Surrogate-model predictions

Crystal	Symmetry	System	Method	Remark	Result
diamond-cubic Ge	Fd-3m	iron atom at an interstitial site beside a beryllium interstitial	ML-HSE06	-	neutral complex dissociation energy 0.66 eV
Y2O3	Ia-3	W_i, q = +4, bixbyite	ML-r2SCAN	-	diffusion barrier 2.12 eV
cubic In2O3	-	hafnium substituting for indium paired with substitutional lutetium on the indium sublattice	ML-predicted HSE06	-	binding energy of the neutral pair 0.06 eV
monoclinic HfO2	-	H_i interstitial next to a Mn interstitial	ML-HSE06	-	binding energy (positive if they attract) (Fermi level at mid-gap) 0.04 eV
α-Al2O3	-	C on O's site next to interstitial Li	surrogate HSE06	shallow levels aren't counted	position of the +5/+4 level above the VBM 1.27 eV
diamond	-	complex of In at a site normally held by C and the Ba_C substitutional defect at nearest-neighbour separation	surrogate HSE06	-	energy released by the reaction Ba_C(+2) + In_C(0) → Ba_C–In_C(+2) 5.6 eV
bulk 2H-MoS2	-	Li on Mo's site next to O on S's site	surrogate HSE06	-	binding energy (positive if they attract) (Fermi level at the conduction band's bottom) 0.5 eV
β-Ga2O3	-	complex of Re in place of one Ga atom and an extra, interstitial Co atom	ML-estimated HSE06	shallow levels aren't counted	transition level for +2/+1 relative to the VBM 2.96 eV
silicon	-	complex of bismuth replacing a silicon atom and manganese in place of one silicon atom	ML-HSE06	shallow levels aren't counted	location of ε(+1/0) above the valence band edge 0.57 eV
zinc-blende CdTe	-	V_Te vacancy beside F at a Te site	surrogate HSE06	-	binding energy of the +1 complex 0.51 eV
SiC	F-43m	migration of interstitial Ru, 3C, charge +1	ML-estimated HSE06	-	migration barrier 2.23 eV
monoclinic ZrO2	P21/c	Mg on Zr's site next to W on Zr's site	ML-predicted HSE06	-	binding energy for all-neutral constituents 4.79 eV
wurtzite GaN	-	N_i interstitial beside hafnium substituting for gallium	estimated HSE06	shallow levels aren't counted	transition level above valence band (+1/0) 1.7 eV
SiGe, ordered as zinc blende (the real alloy is random)	-	nearest-neighbor pair of an iron atom at an interstitial site and a Ga_Si substitution	ML-HSE06	shallow levels aren't counted	0/-1 charge-state transition energy above the VBM 0.87 eV
zinc-blende GaAs	F-43m	Al on Ga's site next to N on As's site	surrogate HSE06	-	pair binding energy (Al_Ga(0) + N_As(0) → Al_Ga–N_As(0)) 0.27 eV
zircon (ZrSiO4)	-	Ag on Si's site next to interstitial Na	surrogate HSE06	-	binding energy of the pair in charge state +1 0.61 eV
HfZrO4	Pc	sulfur at an oxygen site beside nitrogen in place of one oxygen atom, an ordered alloy	ML-HSE06	-	binding energy (positive if they attract) (N_O(-1) + S_O(0) → N_O–S_O(-1)) 0.11 eV
CuAu-type InGaAs2	-	first-neighbour pair formed by substitutional S on the As site and the Se_As substitutional defect, an ordered alloy	ML-HSE06	-	E_B (neutral) -0.27 eV
fluorite CeO2	-	Mg_Ce-Ta_Ce pair	ML-predicted HSE06	shallow levels aren't counted	+2/+1 level relative to the VBM 0.62 eV
Sc2O3	-	S_O–V_O complex [-2], bixbyite	ML-predicted HSE06	-	migration barrier 3.52 eV
rutile SnO2	-	nearest-neighbour configuration of the O_i defect and substitutional Re on the Sn site	surrogate HSE06	-	binding energy (Fermi level at mid-gap) 0.87 eV
wurtzite ZnO	-	boron atom occupying a zinc site next to nitrogen replacing an oxygen atom	estimated HSE06	-	equilibrium binding energy at the conduction band's bottom 1.1 eV
quartz (SiO2)	P3221	complex of a Hf atom occupying a Si site and interstitial C	ML-estimated HSE06	shallow levels aren't counted	ε(-1/-2) referenced to the valence band edge 5.64 eV
wurtzite AlN	-	germanium at an aluminum site paired with manganese on the aluminum site	estimated HSE06	shallow levels aren't counted	location of ε(+1/0) above the valence band edge 1.75 eV